Machine-learning estimates, not calculations

Within estimated HSE06, a vanadium interstitial complexed with substitutional yttrium in Si is found to have an E_bind (positive means attraction) for Y_Si′ + vanadium_i^• ⇌ (Y_Si–vanadium_i)^× of 1.02 eV.
Nb on Hf's site next to Zr on Hf's site in baddeleyite-type HfO2 was studied in ML-HSE06, where its binding energy (positive if they attract) (Nb_Hf(0) + Zr_Hf(0) → Nb_Hf–Zr_Hf(0)) equals 0 eV.
Within ML-estimated HSE06, interstitial O beside As replacing a Sb atom in zinc-blende GaSb is found to have an equilibrium binding energy at the conduction band's bottom of 0.28 eV.
Within estimated HSE06, the 1NN complex of an extra H atom between lattice sites with I substituting for N in wurtzite GaN is found to have a binding energy with pair and constituents neutral of 1.9 eV.